Estimates, from a fitted model

For each compound: ML-estimated total thermal conductivity [W/(cm K)]; ML-estimated average volume per atom [Å³/atom]; ML-estimated Debye temperature [kelvin]
BeCdGaNd₃Te₈, 0.0071 30.2 190
AgGa₅Te₈, 0.0154 30.3 200
NbSe₄Tl₃, 0.00347 30.1 120
YS₀.₀₂Pd₀.₉₈Sb, 0.0207 22.9 280
Br₆H₅Sm₈, 0.0333 22.8 230
BiMgRb, 0.0257 35.2 190
O₂P (I4₁/a, No. 88), 0.0477 13.47 350
Hf2Sm2S7, 0.0101 21.6 290
ordered Si₀.₅Ge₀.₅O₂, 0.081 12.83 460
Ga₅Lu₃O₁₂, 0.074 11.35 510
Ca0.37Cu0.63Al2O4, 0.0442 10.46 670
ErGeO₇SrV, 0.0179 13.53 400
GePrS₃, 0.0102 22.8 270
La₀.₉₆Y₀.₀₄AlO₃, 0.085 10.93 570
InNa₉Te₆, 0.0100 31.7 180
Al₂BaS₆Si, 0.0108 22.7 310
KMgPb, 0.0146 33.6 170
OsSb₃Zr₅, 0.068 21.1 290
As₂Cr, 0.064 16.08 430
Fe₅La₃S₁₂, 0.0245 20.7 280
HfS5, 0.051 22.2 200
CoCs₂InRbSe₄, 0.0061 33.8 140
Ge₀.₆₃Sn₀.₃₇S, 0.0102 22.2 240
GaP₃Zn₃, 0.0398 18.80 370
NaY₀.₇₃Lu₀.₂₇F₄, 0.0362 12.64 380
AgAs2, 0.0397 20.9 210
CsK2Ti4B7O20, 0.0298 12.08 510
Ca₂.₉₅₈Mn₀.₀₀₃Al₁.₈₈In₀.₀₆Fe₀.₀₉₉Si₃O₁₂ (Ia-3d, No. 230), 0.068 10.44 810
Al₂Rh (Fddd, No. 70), 0.389 14.54 470
CaCr₃Ho₃O₁₃Tm₂, 0.0218 11.58 500
Y6Tl2Si7O24, 0.0224 13.56 470
As₂Cr₂Yb, 0.084 18.20 250